Estimated by a model fitted to DFT

{"compound": "film of ditantalum boride (211) [I4/mcm] on sodium bromide (100) [Fm-3m]", "method": "ML-r2SCAN+rVV10", "remark": "this method failed a lab check: work of separation", "work of separation [J/m²]": 0.65}